All results below come from a machine-learned surrogate that estimates what the named method would give; none is a calculation or measurement. Some random noise has been added.

The ML-estimated HSE06 functional places the pairing energy (isolated neutral defects minus neutral pair, positive if bound) for 3C-SiC with a single F atom replacing C sitting right next to the Nb_Si substitutional defect at 1.3 eV.
If you need the segregation energy per atom (most stable interface position minus a position inside the semiconductor) for the Nb_i defect at the boundary between SiGe(001) and a film of BeCu (remark: an idealized interface), ML-estimated r2SCAN gives -2.0 eV.
For the complex binding energy (sum of the two neutral formation energies minus that of the neutral pair) for the Cl-on-As substitution directly beside the Fe interstitial in InGaAs2, the ML-estimated HSE06 value is 0.6 eV.
Density functional theory with ML-estimated HSE06 puts the binding energy (cost of moving the two defects far apart, all species neutral) for a complex of a single Au interstitial and H at a site normally held by Ge at nearest-neighbour separation in Ge (Fd-3m) at 2.98 eV.
Q: What is the ML-estimated HSE06 binding energy for one Mo atom in an interstitial position adjacent to an interstitial C atom in HfO2 (Pca21) (remark: all defects neutral)? A: about 2.9 eV.
As for the defect in germanium made by adding interstitial Co to a monovacancy with four Bi substituted in its first shell (remark: all defects neutral), the binding energy of the added interstitial with ML-estimated HSE06 comes out at 0.3 eV.
Q: What is the ML-estimated r2SCAN segregation energy (energy change on moving the dopant from inside the semiconductor to its most stable interface site) for an extra Ru atom between lattice sites at the boundary between Si(001) and a film of amorphous Mg0.8Al0.2O1.1 (remark: an idealized interface; a learned potential made the glass)? A: about -0.41 eV.
Next is a monovacancy with two Mg and two Be substituted in its first shell in germanium, where ML-estimated HSE06 puts the vacancy-dopant cluster binding energy (amount by which the neutral cluster lies below all its isolated neutral parts) at about 3.2 eV.
For As on a host lattice site at the buried interface of Ni2Ge-covered Ge(110) (remark: an idealized interface), ML-estimated r2SCAN gives the segregation energy (minimum dopant energy over interface sites minus its energy within the semiconductor) as -1.2 eV.
We report the ML-estimated HSE06 total binding energy for the vacancy-centred SnAs2V cluster in Ge (Fd-3m) (remark: all defects neutral) as 3.85 eV.
Evaluating the relaxed work of separation (impurity left on the energetically preferred surface) for the Sb(0001)-on-Si-ended CoSi(111) (FeSi structure) interface carrying 6.8 S atoms per square nanometre (remark: not checked against measurements) with ML-estimated r2SCAN gives 0.0 J/m2.
We report the ML-estimated r2SCAN segregation energy (final minus initial energy as the dopant leaves the semiconductor interior for the best interface site) for a substitutional Ga atom in the interfacial region of amorphous Zr0.6Tm0.4O1.54N0.17/Si(001) (remark: an idealized interface; a learned potential made the glass) as about -1.0 eV.
